# Surrogate-model predictions for materials that may not exist (not simulated directly)

Ti7SiNi2P12Ru7 (Cmm2)
functional: ML-DFT-r2SCAN
E_coh: 5.42 eV per atom

As4Ba3Mn4Se5Zn4 (P-4m2)
functional: ML-DFT-r2SCAN
E_coh: 3.57 eV per atom

H14N2O2SSn9 (P-1)
functional: ML-r²SCAN+rVV10
E_coh: 3.33 eV per atom

Co2Gd3Ni10Sc15 (P2/m)
functional: ML-DFT-r2SCAN
E_coh: 4.64 eV per atom

HfTa3Ni2 (Iba2)
functional: ML-DFT-r2SCAN
E_coh: 6.78 eV per atom

As4NPSb2Sr12 (P-3)
functional: ML-r²SCAN+rVV10
E_coh: 3.69 eV per atom

AgLaO6Sr2 (R3m)
functional: ML-DFT-r2SCAN
E_coh: 4.93 eV per atom

copper pyroarsenate (Cu2As2O7) (C2)
functional: ML-DFT-r2SCAN
E_coh: 4.13 eV per atom